# Values estimated by a neural network for known or invented materials

| Crystal | Symmetry | System | Theory | Remark | EA [eV] |
|---|---|---|---|---|---|
| Ga2S3 | I41md | (110) surface, from the bulk band edges | ML-HSE06 | - | 3.17 |
| MgBeSi2As4 | I-4 | (101) surface, from the bulk band edges | ML-HSE06 | - | 3.42 |
| Pb3HgTi4O12(001) surface | I4mm, No. 107 | from the bulk band edges | ML-r²SCAN | - | 3.26 |
| ZrSn2O6(11-1) surface | C2/c, No. 15 | from the bulk band edges | ML-r²SCAN | - | 4.48 |
| K2MgSiTe4 | I-42m | (001) surface, from the bulk band edges | ML-r2SCAN+rVV10 | - | 2.57 |
| Sr3Sc2O5F2(112) surface | I4/mmm, No. 139 | from the bulk band edges | ML-r²SCAN | - | -0.09 |
| CdHo2S4(100) surface | Pnma, No. 62 | from the bulk band edges | ML-r²SCAN | 4f levels left out | 3.94 |
| In2(B3O7)(OH) | Pnma, No. 62 | (210)-oriented surface, from the bulk band edges | ML-HSE06 | - | 3.68 |
| C14H11GdN2O11 | P-1 | (011) surface, from the bulk band edges | ML-HSE06 | - | 3.77 |
| Ba2Ag2CoO2S2(105) surface | I4/mmm, No. 139 | from the bulk band edges | ML-r²SCAN | - | 2.94 |
| Nb2O5(100) surface | P41212, No. 92 | from the bulk band edges | ML-r²SCAN | - | 4.76 |
| KCaF3(321) surface | Pm-3m, No. 221 | from the bulk band edges | ML-r2SCAN+U | - | 0.00 |